Estimated by a model fitted to DFT

## LaZn5(11-21) [P6/mmm]/Ca2Ge(100) [Pnma] interface
ML-predicted r2SCAN+rVV10 results
remark: this method failed a lab check: work of separation
W_sep: 1.52 J/m^2

## P31c Ge3N4(10-10) on Fd-3m ZnRh2O4(110)
ML-predicted r2SCAN+rVV10 results
W_sep: 2.35 J/m^2

## MoSi2(101) (molybdenum disilicide structure)/Re(0001) interface
ML-predicted r2SCAN+rVV10 results
remark: this method has passed no lab check, and failed one on pairs that react
W_sep: 4.57 J/m^2

## FeSe2(101) [Pnnm]/CuInS2(101) [I-42d] interface
ML-predicted r2SCAN+rVV10 results
W_sep: 0.58 J/m^2